the W (100) [Pm-3n]/rhombohedral ScCl₃ (0001) contact was studied in ML-r²SCAN+rVV10 with HSE06 band edges (remark: this method failed a lab check), where its hole barrier equals 4.3 eV.